Predictions of a model fitted to DFT for materials that may not exist

Ta2Si/AlGaAs2 (001) Schottky junction | ML-r2SCAN | interface energy 1.35 J/m²